Approximate values from a learned model for possibly hypothetical materials (not calculations).

crystal  symmetry  system  theory  remark  result
Al<sub>2</sub>Co<sub>6</sub>Mo<sub>2</sub>Rh<sub>3</sub>  I-4m2  -  ML-r2SCAN  -  formation energy per atom -0.18 eV atom⁻¹
YCuSe2  C2/m  Zr on Y's site  ML-HSE06  further charges may be stable  (-/0) defect level above the top of the valence band 1.90 eV